{"compound": "Sc6WO12", "space_group": "R-3, #148", "system": "pair of Sc_W and W_Sc antisite defects, charge: 0", "method": "ML-DFT (r2SCAN)", "close anti-site pair energy [eV]": 1.43}
{"compound": "GeO2(101) (rutile structure) with a CuZn(110) overlayer", "method": "ML-r2SCAN+rVV10", "remark": "this method failed a lab check", "ideal work of separation [J m-2]": 1.39}